| compound | functional | remark | density [g/cm³] |
|---|---|---|---|
| melt-quenched amorphous Te62Lu30As8 | ML-r2SCAN+rVV10 | a learned potential made the glass | 6.99 |